Surrogate-model predictions

{"compound": "4H-SiC", "space_group": "P63mc", "system": "single Nb atom replacing C and an interstitial C atom side by side", "method": "ML-predicted HSE06", "Fermi-level-dependent binding energy at the conduction band's bottom [eV]": 1.96}
{"compound": "m-HfO2", "system": "nearest-neighbor pair of an extra, interstitial O atom and Al in place of one Hf atom", "method": "estimated HSE06", "pair binding energy for a Fermi level at the host's own trapped hole's level [eV]": 0.87}
{"compound": "alpha-Al2O3", "space_group": "R-3c", "system": "complex of Sr in place of one Al atom and Ta on the Al site", "method": "ML-predicted HSE06", "binding energy (positive if they attract) (Sr_Al(-1) + Ta_Al(-2) → Sr_Al–Ta_Al(-3)) [eV]": -0.27}